Approximate values from a learned model for real and hypothetical materials (not calculations):

When monolayer InSe on Ru(10-10) is calculated with ML-r2SCAN+rVV10, the work of separation without relaxation is 3.72 J m-2.
When the Bi(011̄2)–Sb₂Te₃ monolayer interface is calculated with ML-r2SCAN+rVV10, the work of separation without relaxation is 0.36 J m-2.
When the Zr(101̄0)–GaS monolayer interface is calculated with ML-r2SCAN+rVV10, the work of separation without relaxation is 6.40 J m-2.
When the 1T-TaSe₂–MoSe₂ monolayer interface is calculated with ML-r2SCAN+rVV10, the work of separation without relaxation is 0.30 J m-2.
We ran ML-r2SCAN+rVV10 on the NbC(100)–BiOCl monolayer interface and found that its work of separation without relaxation is 0.46 J m-2.
When monolayer InSe on Bi(01-12) is calculated with ML-r2SCAN+rVV10, the work of separation without relaxation is 0.29 J m-2.
When the Ta(110)–SnS monolayer interface is calculated with ML-r2SCAN+rVV10, the work of separation without relaxation is 4.64 J m-2.
When the CoSi₂(111)–ZrNCl monolayer interface is calculated with ML-r2SCAN+rVV10, the work of separation without relaxation is 0.27 J m-2.
When the As(0001)–PtS₂ monolayer interface is calculated with ML-r2SCAN+rVV10, the work of separation without relaxation is 0.28 J m-2.
We ran ML-r2SCAN+rVV10 on the Re(0001)–TiS₃ monolayer interface and found that its work of separation without relaxation is 3.77 J m-2.
When monolayer MoTe2 on Pb(111) is calculated with ML-r2SCAN+rVV10, the work of separation without relaxation is 0.43 J m-2.
When the Ru(0001)–PtS₂ monolayer interface is calculated with ML-r2SCAN+rVV10, the work of separation without relaxation is 2.04 J m-2.
When monolayer phosphorene on Cu(110) is calculated with ML-r2SCAN+rVV10, the work of separation without relaxation is 1.67 J m-2.
When the Cu₃Au(111)–ZrS₃ monolayer interface is calculated with ML-r2SCAN+rVV10, the work of separation without relaxation is 1.08 J m-2.
When monolayer MoS2 on ZrC(100) is calculated with ML-r2SCAN+rVV10, the work of separation without relaxation is 0.58 J m-2.
We ran ML-r2SCAN+rVV10 on the Ti₃C₂Cl₂–MoTe₂ monolayer interface and found that its work of separation without relaxation is 0.26 J m-2.
When monolayer GeSe on Td-MoTe2 is calculated with ML-r2SCAN+rVV10, the work of separation without relaxation is 0.34 J m-2.
We ran ML-r2SCAN+rVV10 on the NbC(100)–BiOBr monolayer interface and found that its work of separation without relaxation is 0.45 J m-2.
When the Cu(100)–BiOBr monolayer interface is calculated with ML-r2SCAN+rVV10, the work of separation without relaxation is 0.50 J m-2.
When the PdTe₂–MoSSe monolayer (Se side down) interface is calculated with ML-r2SCAN+rVV10, the work of separation without relaxation is 0.30 J m-2.
We ran ML-r2SCAN+rVV10 on the Sn(100)–GaTe monolayer interface and found that its work of separation without relaxation is 0.32 J m-2.
We ran ML-r2SCAN+rVV10 on the Zn(0001)–ZrS₃ monolayer interface and found that its work of separation without relaxation is 0.42 J m-2.
When monolayer MoSSe (Se side down) on Mg(0001) is calculated with ML-r2SCAN+rVV10, the work of separation without relaxation is 0.49 J m-2.
When the Cu(100)–HfS₂ monolayer interface is calculated with ML-r2SCAN+rVV10, the work of separation without relaxation is 1.08 J m-2.
When the Co(0001)–MoSi₂N₄ monolayer interface is calculated with ML-r2SCAN+rVV10, the work of separation without relaxation is 0.46 J m-2.
We ran ML-r2SCAN+rVV10 on the Al(100)–PdSe₂ monolayer interface and found that its work of separation without relaxation is 3.68 J m-2.
When the Ir(110)–MoSSe monolayer (S side down) interface is calculated with ML-r2SCAN+rVV10, the work of separation without relaxation is 1.93 J m-2.
We ran ML-r2SCAN+rVV10 on the Cd(0001)–h-BN monolayer interface and found that its work of separation without relaxation is 0.32 J m-2.
We ran ML-r2SCAN+rVV10 on the Ru(101̄0)–PtTe₂ monolayer interface and found that its work of separation without relaxation is 2.34 J m-2.
We ran ML-r2SCAN+rVV10 on the ZrN(100)–TiS₃ monolayer interface and found that its work of separation without relaxation is 2.78 J m-2.
When the Ag(110)–SnS₂ monolayer interface is calculated with ML-r2SCAN+rVV10, the work of separation without relaxation is 0.93 J m-2.
We ran ML-r2SCAN+rVV10 on the Cd(0001)–ZrNCl monolayer interface and found that its work of separation without relaxation is 0.36 J m-2.